Output of a DFT surrogate for real and hypothetical materials:

Calculations on a (110) slab of cubic U₃Ga₄Sn₁₀Sb₈ (Pm-3m) with ML-RPBE yield a surface energy per unit area of 0.4 J m-2.
With ML-DFT (r2SCAN), we obtain for a (111) slab of fcc V a surface energy per unit area of 2.8 J m-2.
Calculations on the (01-11) surface of Sb4GeTe7 (P-3m1) with ML-r²SCAN+rVV10 yield a surface energy per unit area of 0.4 J m-2.
With ML-DFT (r2SCAN), we obtain for a (111) slab of tetragonal Cu₂CoSnSe₄ (I-42m) a surface energy per unit area of 0.5 J m-2.
With ML-DFT (r2SCAN), we obtain for a (112) slab of tetragonal FePt₈ (I4/mmm) a surface energy per unit area of 2.0 J m-2.
With ML-DFT (r2SCAN), we obtain for a (100) slab of tetragonal KBaScMoO₆ (P4₂/mmc) a surface energy per unit area of 1.0 J m-2.
Calculations on a (10-17) slab of rhombohedral RbAcTe₂ (R-3m) with ML-r²SCAN+rVV10 yield a surface energy per unit area of 0.4 J m-2.
Calculations on a (001) slab of monoclinic InGaBr₃ (C2/m) with ML-DFT (r2SCAN) yield a surface energy per unit area of 0.1 J m-2.
Calculations on the (010) surface of Nb2SbAsP2O13 (P-1) with ML-DFT (r2SCAN) yield a surface energy per unit area of 0.5 J m-2.
Calculations on the (110) surface of AgAlSe2 (I-42d) with ML-r²SCAN+rVV10 yield a surface energy per unit area of 0.6 J m-2.
With ML-DFT (r2SCAN), we obtain for the (101) surface of Zr2CrAg (P4/nmm) a surface energy per unit area of 1.8 J m-2.
Calculations on a (401) slab of orthorhombic CBrF₃ (Cmce) with ML-r²SCAN+rVV10 yield a surface energy per unit area of 0.1 J m-2.